Machine-learning estimates, not calculations

Vacancy-assisted diffusion of substitutional Re on Zn sites in zinc-blende ZnTe (+1 charge state) was studied in surrogate r2SCAN, where its migration barrier equals 1.95 eV.

Mo hopping between interstitial positions in zinc-blende boron monoarsenide (neutral) was studied in ML-predicted r2SCAN, where its migration barrier equals 2.53 eV.

Within estimated HSE06, Cr migration by the interstitial mechanism in HfO2 (P21/c) (monoclinic, charge 0) is found to have a migration barrier of 2.56 eV.

Within estimated r2SCAN, Y migration by the interstitial mechanism in SnO2 (P42/mnm) (rutile, charge +3) is found to have a migration barrier of 1.12 eV.

Vacancy-assisted diffusion of substitutional Zn on Si sites in 3C-carborundum (neutral) was studied in surrogate r2SCAN, where its migration barrier equals 5.03 eV.

Within estimated HSE06, Cl hopping between interstitial positions in bixbyite yttrium sesquioxide (-1 charge state) is found to have a migration barrier of 1.64 eV.

Within surrogate r2SCAN, vanadium hopping between interstitial positions in fluorite-type calcium difluoride (+5 charge state) is found to have a migration barrier of 2.37 eV.

Within surrogate r2SCAN, vacancy-assisted diffusion of substitutional Mo on Zn sites in zinc-blende ZnSe (neutral) is found to have a migration barrier of 1.77 eV.

Br hopping between interstitial positions in diamond-cubic germanium (-1 charge state) was studied in estimated r2SCAN, where its migration barrier equals 1.09 eV.

Vacancy-assisted diffusion of substitutional Sr on Al sites in corundum aluminum(III) oxide (-4 charge state) was studied in estimated r2SCAN, where its migration barrier equals 2.67 eV.

Within estimated r2SCAN, Ta migration by the interstitial mechanism in Si (Fd-3m) (diamond-cubic, charge +2) is found to have a migration barrier of 2.35 eV.

Pd hopping between interstitial positions in ordered zinc-blende In₀.₅Ga₀.₅As (+1 charge state) was studied in surrogate r2SCAN, where its migration barrier equals 0.28 eV.

Within ML-estimated r2SCAN, S hopping between interstitial positions in rhombohedral yttrium oxide fluoride (-2 charge state) is found to have a migration barrier of 1.57 eV.

Within ML-r2SCAN, N migration by the interstitial mechanism in AlAs (F-43m) (zinc-blende, charge -3) is found to have a migration barrier of 1.6 eV.

Vacancy-assisted diffusion of substitutional Ga on N sites in WC-type tantalum(III) nitride was studied in ML-r2SCAN, where its migration barrier equals 5.06 eV.

Pt hopping between interstitial positions in orthorhombic disilicon dinitride oxide (+1 charge state) was studied in surrogate HSE06, where its migration barrier equals 0.78 eV.

Ta hopping between interstitial positions in bulk 2H-tungsten(IV) sulfide (+2 charge state) was studied in estimated r2SCAN, where its migration barrier equals 1.69 eV.

Br migration by the interstitial mechanism in ZnS (F-43m) (zinc-blende, charge +1) was studied in ML-predicted r2SCAN, where its migration barrier equals 0.66 eV.

Within estimated r2SCAN, C hopping between interstitial positions in β-trisilicon tetranitride (+2 charge state) is found to have a migration barrier of 1.02 eV.

Ti hopping between interstitial positions in wurtzite aluminium nitride (neutral) was studied in surrogate r2SCAN, where its migration barrier equals 2.1 eV.

Sc hopping between interstitial positions in rhombohedral lanthanum aluminium oxide (+3 charge state) was studied in ML-estimated r2SCAN, where its migration barrier equals 2.1 eV.

Te migration by the interstitial mechanism in SiO2 (P3221) (α-quartz, charge 0) was studied in ML-r2SCAN, where its migration barrier equals 0.61 eV.

Vacancy-assisted diffusion of substitutional Zr on Ga sites in zinc-blende gallium monophosphide (-2 charge state) was studied in ML-estimated r2SCAN, where its migration barrier equals 2.11 eV.

Within ML-estimated r2SCAN, Ga hopping between interstitial positions in zircon-type ZrSiO₄ (+3 charge state) is found to have a migration barrier of 0.3 eV.

C hopping between interstitial positions in zinc-blende cadmium(II) telluride (neutral) was studied in ML-predicted r2SCAN, where its migration barrier equals 0.66 eV.

B hopping between interstitial positions in garnet Y₃Al₅O₁₂ (+1 charge state) was studied in ML-predicted r2SCAN, where its migration barrier equals 1.32 eV.

Vacancy-assisted diffusion of substitutional P on O sites in wurtzite zinc monoxide (+3 charge state) was studied in ML-estimated r2SCAN, where its migration barrier equals 1.67 eV.

H migration by the interstitial mechanism in NiSi2 (Fm-3m) (fluorite-type) was studied in surrogate r2SCAN, where its migration barrier equals 0.41 eV.

S migration by the interstitial mechanism in Sc2O3 (Ia-3) (bixbyite, charge -2) was studied in ML-estimated r2SCAN, where its migration barrier equals 1.79 eV.

Within ML-r2SCAN, Ti hopping between interstitial positions in wurtzite beryllium monoxide (+4 charge state) is found to have a migration barrier of 2.48 eV.